# Output of a DFT surrogate for real and hypothetical materials

Q: What does ML-r2SCAN and r2SCAN+rVV10 give for Tm₃InS₆ in Pnnm?
A: The clamped-ion dielectric permittivity ε(∞) is 7.3.